Estimates, from a fitted model

# ML-estimated band gap [eV]; ML-estimated average atomic volume [Å³]
V2.9P0.1As2O9 = 1.09 12.73
Li2PbS2O8 = 4.93 12.06
K₀.₀₂Cs₀.₉₈GaS₃ (potassium cesium gallium sulfide) = 2.89 28.9
cubic Cd₀.₇Zn₀.₃In₂S₄ (cadmium zinc indium sulfide) (Fd3̄m, no. 227) = 2.30 22.2
AgS₀.₉₇O₀.₀₃ = 1.30 20.3
FeV(SO₄)₂ = 2.53 12.19
K₂Nb₂V₂O₁₁ (potassium niobium vanadium oxide) = 2.55 15.26
Cs₀.₉₂Li₀.₀₈I (cesium lithium iodide) = 5.84 47.0